These calculated values have been blurred a little, so none is exact

| formula | system | theory | transition level for +1/0 relative to the VBM [eV] |
|---|---|---|---|
| monoclinic HfO2 | Sn at a site normally held by Hf with N at an interstitial site as its nearest neighbour | approximate HSE06 | 2.29 |